# Surrogate-model predictions for materials that may not exist (not calculations)

[ML-r2SCAN+rVV10] rhombohedral As4Se3 [#166], (01-18) surface: work function Φ = 4.65 eV